Estimates for ideal, clean interfaces

Within surrogate r2SCAN+rVV10, the Be(0001)/TiO2(001) (anatase type) interface (remark: this method failed a lab check: a work of adhesion's change between two substrates) is found to have a W_sep of 1.31 J m⁻².
Within surrogate r2SCAN+rVV10, a P-6m2 LiPd(10-10)/R-3m NaRhO2(0001) stack (remark: this method failed a lab check: work of separation) is found to have a W_sep of 0.85 J m⁻².